Predictions of a model fitted to DFT for real and hypothetical materials

HgCd3Te2Se8 [No. 200]
functional: ML-HSE
high-frequency dielectric constant: 9

FeAgCa2O6 [No. 225], point defect v_O[0], O-rich
functional: ML-r²SCAN
E_form: 0.2 eV